Task: estimate the ML-DFT (r2SCAN) result for a neutral N vacancy in Sr2HfN3 [C2/c] (N-rich).
Answer: E_f 0.11 eV

Task: estimate the ML-DFT (r2SCAN) result for a neutral O vacancy in DyLuO3 [Pmm2] (O-rich).
Answer: E_f 6.86 eV

Task: estimate the ML-r²SCAN+U result for a neutral vacant oxygen site in cubic Co3Sc2Pd3O12 [Ia-3d] (μ_O at the O-rich limit).
Answer: E_f 1.97 eV

Task: estimate the ML-r²SCAN+U result for a neutral vacant oxygen site in monoclinic Li7V6Ni2O16 [C2] (μ_O at the O-rich limit).
Answer: E_f 4.87 eV

Q: What does ML-DFT (r2SCAN) give for a neutral Zr vacancy in Hf8Zr7In6N19 [P63/mmc] (Zr-rich)?
A: The E_f is 3.71 eV.

Q: What does ML-DFT (r2SCAN) give for a neutral vacant nitrogen site in hexagonal CrTi2V2N3 [P63/mmc] (μ_N at the N-rich limit)?
A: The E_f is 3.01 eV.

Q: What does ML-DFT (LDA) give for a neutral vacant aluminum site in cubic W6AlGe [Pm-3] (μ_Al at the Al-rich limit)?
A: The E_f is 3.22 eV.

Task: estimate the ML-DFT (r2SCAN) result for a neutral vacant europium site in hexagonal EuTiIn4Bi2As2 [P-6] (μ_Eu at the Eu-rich limit).
Answer: E_f 3.03 eV

Task: estimate the ML-r²SCAN+U result for a neutral O vacancy in Cr2(PO4)(P2O7) [C2/c] (O-rich).
Answer: E_f 1.95 eV

Task: estimate the ML-DFT (r2SCAN) result for a neutral vacant tellurium site in zinc-blende SrTe (μ_Te at the Te-rich limit).
Answer: E_f 4.25 eV

Q: What does ML-DFT (r2SCAN) give for a neutral vacant selenium site in monoclinic FeIn2SiSe6 [P21] (μ_Se at the Se-rich limit)?
A: The E_f is 2.00 eV.

Q: What does ML-r²SCAN+rVV10 give for a neutral vacant nitrogen site in tetragonal V4Ga2N [I41/amd] (μ_N at the N-rich limit)?
A: The E_f is 3.46 eV.